Estimated by a model fitted to DFT

monoclinic gallium oxide, Ga-site Sr adjacent to Ga-site Ba by surrogate HSE06 => binding energy (positive if they attract) (Ba_Ga(0) + Sr_Ga(-1) → Ba_Ga–Sr_Ga(-1)) 0.51 eV
GaN (gallium nitride), Li interstitial defect adjacent to a Li interstitial defect by estimated HSE06 => binding energy (positive if they attract) (between neutral defects) -0.29 eV